Surrogate-model predictions

When a film of hexagonal LaSeF(0001) on tetragonal Sr4As2O(101) is calculated with ML-predicted r2SCAN+rVV10, the work of separation is 1.18 J m⁻². We ran ML-predicted r2SCAN+rVV10 on a film of monoclinic CuAl(10-1) on cubic PrPt2(100) and found that its work of separation is 3.23 J m⁻². When a film of tetragonal HgCdTe2(100) [zincblende (110)] on cubic PbTiO3(100) is calculated with ML-predicted r2SCAN+rVV10, the work of separation is 0.37 J m⁻². We ran ML-predicted r2SCAN+rVV10 on a film of orthorhombic NiSi(001) on orthorhombic CaAg(001) and found that its work of separation is 2.25 J m⁻². When a film of cubic YB12(111) on cubic TmTl(111) is calculated with ML-predicted r2SCAN+rVV10, the work of separation is 3.31 J m⁻². We ran ML-predicted r2SCAN+rVV10 on a film of orthorhombic Cu3Ge(001) on rhombohedral RbHoS2(10-11) (remark: this method failed a lab check: work of separation) and found that its work of separation is 0.72 J m⁻². We ran ML-predicted r2SCAN+rVV10 on a film of tetragonal WB(001) on tetragonal PtS(101) (remark: this method failed a lab check: work of separation) and found that its work of separation is 1.96 J m⁻². We ran ML-predicted r2SCAN+rVV10 on Fm-3m PrH2(111) on Cmcm AgCuS(100) (remark: this method failed a lab check: work of separation) and found that its work of separation is 1.52 J m⁻². We ran ML-predicted r2SCAN+rVV10 on a film of orthorhombic AuSn4(010) on cubic YPtSb(100) (remark: this method failed a lab check: work of separation) and found that its work of separation is 1.75 J m⁻². When a film of cubic Mo3Si(100) on orthorhombic CaAg(010) is calculated with ML-predicted r2SCAN+rVV10, the work of separation is 2.34 J m⁻². When a film of tetragonal Pt3Ge(101) on tetragonal ZnF2(101) is calculated with ML-predicted r2SCAN+rVV10 (remark: this method failed a lab check: work of separation), the work of separation is 0.75 J m⁻². We ran ML-predicted r2SCAN+rVV10 on a film of cubic YB12(110) on hexagonal Hf5Si3(10-10) and found that its work of separation is 4.88 J m⁻². We ran ML-predicted r2SCAN+rVV10 on Pt3Sn(111) on FeB-structured TiB(101) (remark: this method has passed no lab check, and failed one on pairs that react) and found that its work of separation is 3.63 J m⁻². We ran ML-predicted r2SCAN+rVV10 on a film of cubic HoTl(100) on monoclinic CoGe(001) and found that its work of separation is 3.8 J m⁻². When a film of rhombohedral B6O(01-12) on tetragonal SnO(001) is calculated with ML-predicted r2SCAN+rVV10, the work of separation is 2.08 J m⁻². We ran ML-predicted r2SCAN+rVV10 on a film of hexagonal WC(11-20) on orthorhombic CsCuO(010) (remark: this method failed a lab check: work of separation) and found that its work of separation is 0.62 J m⁻². We ran ML-predicted r2SCAN+rVV10 on Ce(111) on rock salt-structured BaO(001) (remark: this method failed a lab check: a work of adhesion's change between two substrates) and found that its work of separation is 1.31 J m⁻². When Sr(111) on YF3(111) (β-YF3 structure) is calculated with ML-predicted r2SCAN+rVV10 (remark: this method failed a lab check: a work of adhesion's change between two substrates), the work of separation is 0.8 J m⁻². When a film of tetragonal LaOF(100) on orthorhombic InI(010) is calculated with ML-predicted r2SCAN+rVV10, the work of separation is 0.58 J m⁻². When a film of cubic SmRh(110) on cubic Al(111) is calculated with ML-predicted r2SCAN+rVV10, the work of separation is 2.8 J m⁻². We ran ML-predicted r2SCAN+rVV10 on a film of cubic KZnF3(110) on cubic SrTiO3(100) and found that its work of separation is 1.02 J m⁻². When P21/m Ta2Se3(10-1) on P-6m2 ZrTe(10-10) is calculated with ML-predicted r2SCAN+rVV10, the work of separation is 0.31 J m⁻². We ran ML-predicted r2SCAN+rVV10 on a film of tetragonal W2B(001) on cubic ScF3(100) (remark: this method failed a lab check: work of separation) and found that its work of separation is 0.95 J m⁻². We ran ML-predicted r2SCAN+rVV10 on a film of tetragonal MgF2(101) on rhombohedral B6O(10-11) and found that its work of separation is 1.96 J m⁻². We ran ML-predicted r2SCAN+rVV10 on a film of rhombohedral MoB2(10-14) on tetragonal In(110) and found that its work of separation is 1.88 J m⁻². We ran ML-predicted r2SCAN+rVV10 on CuZn(110) on Nb2C(0001) (anti-CdI2 structure) (remark: this method has passed no lab check, and failed one on pairs that react) and found that its work of separation is 3.95 J m⁻². When a film of cubic CoGa(111) on tetragonal RuO2(101) is calculated with ML-predicted r2SCAN+rVV10, the work of separation is 2.82 J m⁻². When a film of monoclinic MoTe2(001) on cubic ScNiSb(110) is calculated with ML-predicted r2SCAN+rVV10 (remark: this method failed a lab check: work of separation), the work of separation is 0.83 J m⁻². When a film of SiC(111)B [F-43m] on cubic HfO2(111) is calculated with ML-predicted r2SCAN+rVV10, the work of separation is 1.94 J m⁻². When a film of orthorhombic Ti2Se(010) on hexagonal NbSe2(0001) is calculated with ML-predicted r2SCAN+rVV10, the work of separation is 1.95 J m⁻². We ran ML-predicted r2SCAN+rVV10 on P63/mmc Tm(0001) on P63mc CdS(10-10) (remark: this method failed a lab check: work of separation) and found that its work of separation is 2.18 J m⁻². We ran ML-predicted r2SCAN+rVV10 on a film of hexagonal Hf5Al3N(10-10) on cubic Ir(111) and found that its work of separation is 5.17 J m⁻².